Estimated by a model fitted to DFT

Compound, Functional, Remark, Result
P63/mmc V2AlC(0001) on Fm-3m LiCl(100), surrogate r²SCAN+rVV10, this method failed a lab check: work of separation, work of separation per unit area 0.57 J/m²
CsCl-type SmRh (100) grown on tetragonal SnO2 (101), surrogate r²SCAN+rVV10, this method failed a lab check: work of separation, work of separation per unit area 3.93 J/m²
tetragonal Pd4S (100) grown on orthorhombic YGe (001), surrogate r²SCAN+rVV10, -, work of separation per unit area 3.37 J/m²
hexagonal BaAg5 (10-10) grown on fcc Pb (100), surrogate r²SCAN+rVV10, -, work of separation per unit area 1.25 J/m²
NaTl-type LiGa (111) grown on hexagonal Sr (0001), surrogate r²SCAN+rVV10, -, work of separation per unit area 1.15 J/m²
film of Pt3Sn (111) on MgCO3 (10−14) (calcite structure), surrogate r²SCAN+rVV10, this method failed a lab check: a work of adhesion's change between two substrates, interface separation energy 0.5 J/m²
WC-type MoP (10-11) grown on L-Mg2NF (100), surrogate r²SCAN+rVV10, this method failed a lab check: work of separation, work of separation per unit area 1.37 J/m²
rhombohedral Zr3O (10-11) grown on cubic RuS2 (100), surrogate r²SCAN+rVV10, this method failed a lab check: work of separation, work of separation per unit area 3.96 J/m²
Pnnm RuSb2(110) on R-3m LaCuO2(01-12), surrogate r²SCAN+rVV10, -, work of separation per unit area 0.59 J/m²
P63/mmc Sr(0001) on F-43m ZnS(110), surrogate r²SCAN+rVV10, this method failed a lab check: work of separation, work of separation per unit area 1.07 J/m²
delafossite PtCoO2 (0001) grown on tetragonal Mo5Si3 (101), surrogate r²SCAN+rVV10, -, work of separation per unit area 6.14 J/m²
Al3Sc(111) on CaF2(110) (fluorite structure), surrogate r²SCAN+rVV10, this method failed a lab check: a work of adhesion's change between two substrates, interface separation energy 0.58 J/m²
Fd-3m LaMg2(100) on I4/mmm TiAl3(001), surrogate r²SCAN+rVV10, -, work of separation per unit area 2.31 J/m²
Fm-3m LaS(100) on Pm-3m MgPd(100), surrogate r²SCAN+rVV10, -, work of separation per unit area 2.1 J/m²
cubic Ti2C (100) grown on tetragonal Sn (100), surrogate r²SCAN+rVV10, -, work of separation per unit area 2.37 J/m²
P63/mmc La(0001) on P21/m ZrTe3(001), surrogate r²SCAN+rVV10, -, work of separation per unit area 2 J/m²
rhombohedral Ni3Se2 (01-12) grown on rutile RuO2 (101), surrogate r²SCAN+rVV10, -, work of separation per unit area 1.03 J/m²
tetragonal NbAs (001) grown on cubic SrCl2 (111), surrogate r²SCAN+rVV10, this method failed a lab check: work of separation, work of separation per unit area 0.71 J/m²
Fm-3m Fe3Si(111) on C2/m Lu2Si2O7(110), surrogate r²SCAN+rVV10, this method failed a lab check: work of separation, work of separation per unit area 1.8 J/m²
orthorhombic Sr2SnS4 (010) grown on orthorhombic antiperovskite Sr3SiO (001), surrogate r²SCAN+rVV10, -, work of separation per unit area 1.57 J/m²
β′-NbRu (111) grown on cubic PbTe (110), surrogate r²SCAN+rVV10, this method failed a lab check: work of separation, work of separation per unit area 2.22 J/m²
rhombohedral Ti8C5 (01-12) grown on cubic Ge (100), surrogate r²SCAN+rVV10, this method failed a lab check: work of separation, work of separation per unit area 2.62 J/m²
Fm-3m CaTe(100) on Pnnm CaBr2(100), surrogate r²SCAN+rVV10, -, work of separation per unit area 0.5 J/m²
I4/mcm Ta2Si(101) on Fm-3m PaAs(100), surrogate r²SCAN+rVV10, -, work of separation per unit area 2.91 J/m²